{"compound": "cubic Si3P4", "space_group": "P-43m", "system": "Ga atom occupying a Si lattice site (Ga_Si), optimal growth conditions for forming the defect", "method": "ML-r2SCAN with HSE06 band edges", "remark": "further charges may be stable", "formation energy E_f of the defect with charge -1 for a Fermi level at the top of the valence band [eV]": 1.24}
{"compound": "CsRhHgCl6", "space_group": "P312", "method": "ML-HSE", "estimated minimum direct band gap [eV]": 3.61}
{"compound": "triclinic EuSi2O2P2", "space_group": "P-1", "method": "ML-r²SCAN", "C33 [GPa]": 90}
{"compound": "tetragonal Mg3Fe8Pd6Rh2 intermetallic", "space_group": "P4/mmm", "method": "ML-r²SCAN", "remark": "probably metallic, and in good metals electrons carry most of the heat", "κ_min [W/(m·K)]": 0.97}
{"compound": "triclinic C4H6AuN3O3S", "space_group": "P-1", "method": "ML-r2SCAN+rVV10 shifted to the HSE06 gap", "direct absorption onset at α = 10 μm⁻¹ [eV]": 4.20}
{"compound": "tetragonal Sc3Fe3Cu5Pd2C2", "space_group": "I4_1md", "method": "ML-r²SCAN", "remark": "probably metallic, and in good metals electrons carry most of the heat", "κ_min [W/(m·K)]": 1.11}
{"compound": "orthorhombic titanium indium gallium oxide Ti2InGaO8", "space_group": "Cmc2_1", "method": "ML-r²SCAN", "E_coh [eV per atom]": 5.47}
{"compound": "cubic Ta6Nb5Ru3PbW15", "space_group": "F-43m", "method": "ML-r²SCAN", "mean ε2 over 800–2500 nm (interband only, no Drude term)": 53.9}